Values estimated by a neural network for real and hypothetical materials (not calculations)

- Mg<sub>2</sub>CdVO<sub>4</sub> (P2/m): ML-r2SCAN meta-GGA shear modulus 94 GPa
- SiAs<sub>2</sub>Se<sub>7</sub> (P1): ML-r2SCAN+rVV10 shear modulus 9.2 GPa
- Sr<sub>8</sub>MgMn<sub>6</sub>O<sub>20</sub> (P1): ML-r2SCAN+U shear modulus 64 GPa
- Ca<sub>2</sub>Ni<sub>2</sub>Ga (Immm): ML-r2SCAN meta-GGA shear modulus 31.3 GPa
- CaCoIn<sub>6</sub> (P4/mmm): ML-r2SCAN meta-GGA shear modulus 23.6 GPa
- phosphenic fluoride (Cmcm): ML-r2SCAN meta-GGA shear modulus 13.6 GPa
- Mg<sub>3</sub>ZnPd<sub>6</sub>S<sub>10</sub> (Pmmm): ML-r2SCAN meta-GGA shear modulus 26.2 GPa
- LaZr<sub>2</sub>Mg<sub>3</sub> (P4/mmm): ML-r2SCAN meta-GGA shear modulus 28.0 GPa
- Nb<sub>15</sub>ScC<sub>16</sub> (Amm2): ML-r2SCAN meta-GGA shear modulus 198 GPa
- La<sub>3</sub>MnPt<sub>8</sub> (R3m): ML-DFT (PBEsol) shear modulus 61 GPa
- Cd<sub>2</sub>ScSbO<sub>6</sub> (P2<sub>1</sub>/c): ML-r2SCAN meta-GGA shear modulus 84 GPa
- MgPd5Au6 (Immm): ML-r2SCAN meta-GGA shear modulus 42.3 GPa
- calcium pyroborate (P-1): ML-r2SCAN meta-GGA shear modulus 39.4 GPa
- BaCa<sub>5</sub>Ag<sub>3</sub>Au<sub>4</sub> (R-3m): ML-r2SCAN meta-GGA shear modulus 15.9 GPa
- La<sub>2</sub>Te (Pnma): ML-DFT (PBEsol) shear modulus 22.7 GPa
- K<sub>2</sub>LiVO<sub>6</sub> (C222<sub>1</sub>): ML-r2SCAN meta-GGA shear modulus 14.8 GPa
- Sc<sub>2</sub>MgSnC (P4/mmm): ML-r2SCAN meta-GGA shear modulus 85 GPa
- La<sub>5</sub>Sn<sub>3</sub> (I4/mcm): ML-r2SCAN meta-GGA shear modulus 22.9 GPa
- Y<sub>5</sub>ScAl<sub>6</sub> (Immm): ML-r2SCAN meta-GGA shear modulus 37.7 GPa
- Ta2Ru5Si (Pbam): ML-r2SCAN meta-GGA shear modulus 147 GPa
- Ba<sub>3</sub>Sr<sub>8</sub>CO<sub>22</sub> (P2<sub>1</sub>/c): ML-r2SCAN meta-GGA shear modulus 39.5 GPa
- Sr<sub>4</sub>PdGa<sub>3</sub> (Amm2): ML-r2SCAN meta-GGA shear modulus 14.8 GPa
- Ti<sub>2</sub>PtB<sub>3</sub> (Aem2): ML-r2SCAN meta-GGA shear modulus 163 GPa
- Li2AgAlAs2 (I-42d, tetragonal): ML-r2SCAN+rVV10 shear modulus 38.2 GPa